Estimates, from a fitted model

Columns: ML-estimated volume per atom [Å³ per atom]; ML-estimated Debye temperature [K]
KV3Fe3O12 (potassium vanadium iron oxide) (P1) is 13.44 430
Pr2GeS5 is 22.8 290
NaTlFeBr5 (sodium thallium iron bromide) is 31.5 120
P-1 NaBGe3O8 is 11.66 470
Pd5C2 (palladium carbide) is 12.50 270
P4_12_12 Sc2Ti3Ge3.3Sb0.7 is 17.92 420
intermetallic K2Cu0.09Au2.91 is 26.8 150
NiC5O2N3H6Cl3 is 12.73 270
K3CoS3C3O4 is 20.4 250
CaSiAs2 is 23.4 270
Cs3Ce2Cl9 (cesium cerium chloride) is 33.4 170
B0.7Al0.3As is 16.22 530
BaSr8Cu4Re3N24 is 15.22 320
PSn3 is 25.5 200
Cs2Pt2O3 (cesium platinum oxide) is 22.4 160
CsSc(WO3)2 is 13.79 370
TlSb3 (thallium antimonide) is 30.1 140
Gd3BiO6 is 15.45 330
K2SrGa6Cl18 (potassium strontium gallium chloride) is 28.1 170
BaCr2H20N2O14 is 9.00 390
TbSiNi is 17.20 340
NaYb(FS3)2 is 20.5 230
BaH2SO5 is 12.35 300
Cs3As7Pb2O21 is 17.22 270